Note: every value here is a machine-learned estimate of the named method's result; none was calculated or measured. Some random noise has been added.

The ML-predicted r²SCAN+rVV10 data give the work of adhesion (energy per area to part the interface into relaxed surfaces, leaving the impurity where the energy is lower) for RuB2(110) coated with Cu(001), with F impurities at 6.8e14 cm⁻² at the boundary (remark: this method has passed no lab check, and failed one on pairs that react) as 0.9 J/m².
The short answer is that the ML-predicted r²SCAN+rVV10 work of separation after relaxation for an interface holding Al at 0.47 monolayer coverage between Cu(111) and corundum-structured Al2O3(11-20) (remark: this method failed a lab check: a work of adhesion's change between two substrates) is about 1.7 J/m².
System: the Cu(111)/ε-TaN-structured TaN(11-20) junction incorporating 7.7 atoms/nm² of S (remark: this method has passed no lab check, and failed one on pairs that react); functional: ML-predicted r²SCAN+rVV10; relaxed work of separation (impurity left on the energetically preferred surface): 0.5 J/m².
We consider an overlayer of Ag(111) on LaScO3(001) with 3.6 atoms of Al per square nanometre at the buried interface (remark: not checked against measurements), for which the ML-predicted r²SCAN relaxed separation energy per unit area is 1.1 J/m².
The ML-predicted r²SCAN+rVV10 data give the relaxed work of separation (impurity left on the energetically preferred surface) for the Na(110)/TaN-terminated ε-TaN-structured TaN(0001) boundary decorated with B impurities at 8.6e14 cm⁻² (remark: this method has passed no lab check, and failed one on pairs that react) as 1.43 J/m².
We consider the Cu3Au(111)/tetragonal zirconia-structured ZrO2(101) boundary decorated with 1.3e15 atoms/cm² of H (remark: this method failed a lab check: a work of adhesion's change between two substrates), for which the ML-predicted r²SCAN+rVV10 work of separation after relaxation is 0.7 J/m².
Property: impurity-modified work of separation; system: an interface holding C at 11.7 atoms per nm² between Bi(0001) and MgB-terminated MgB2(10-14) (remark: not checked against measurements); ML-predicted r²SCAN value: about 0.2 J/m².
Q: What is the ML-predicted r²SCAN+rVV10 separation energy per unit area (after relaxation, impurity kept on the side that minimizes the energy) for ZrN(110) covered first with 4.5 atoms of Si per square nanometre and then with Mo(110) (remark: this method has passed no lab check, and failed one on pairs that react)? A: 3.7 J/m².
According to ML-predicted r²SCAN+rVV10, the work of separation (relaxed separated slabs minus the joined interface, per unit area, with the impurity on its preferred side) for Cd(0001) deposited over 1.8 atoms/nm² of Cl on RhSi(001) (remark: this method has passed no lab check, and failed one on pairs that react) equals 1.16 J/m².
Property: work of separation (relaxed, with the impurity staying on whichever surface gives the lower energy); system: Ag(111) bonded to YF3(111) with 4.2 atoms of Al per square nanometre in between (remark: this method failed a lab check: a work of adhesion's change between two substrates); ML-predicted r²SCAN+rVV10 value: 1.0 J/m².
